| crystal | space group | case | theory | remark | result |
|---|---|---|---|---|---|
| C₁₁H₁₂O₅N₂ | P1, no. 1 | carbon vacancy | ML-r²SCAN with HSE06 band edges | further charges may be stable | (0/+1) defect level above the top of the valence band 0.35 eV |
| BaRh₂Ga₉(001) slab | C2/c, no. 15 | - | ML-r²SCAN | - | surface formation energy 0.91 J m⁻² |
| Sc2O2Se | P63/mmc | at 300 K | ML-r²SCAN | - | phonon thermal conductivity of the isotopically pure crystal 13.7 W/m·K |
| Bi₂Ag₃Au | Cm, no. 8 | - | ML-r²SCAN | - | estimated band gap 0.00 eV |
| tungsten/AlGaSb₂(001) metal-semiconductor junction | - | - | ML-r²SCAN | - | γ_int 1.73 J m⁻² |
| fcc nickel(111)/hexagonal beryllium oxide (101̄0) interface | - | - | ML-r²SCAN+rVV10 with HSE06 band edges | this method failed a lab check | barrier height Φ_Bn 5.11 eV |
| Mn₂OCl₂ | I4₁/amd, no. 141 | - | ML-r²SCAN | - | effective hole mass 5.3 m_e |
| Na₂BeAlGa₃S₈ | P2₁2₁2₁, no. 19 | - | ML-r²SCAN | - | low-frequency dielectric constant 8.2 |